KLa(SO4)2·H2O (P3221) / ML-r²SCAN / hole effective mass mh*: 13.6 m₀
Rb₂LiBiF₆ (No. 11) / ML-r²SCAN / hole effective mass mh*: 4.6 m₀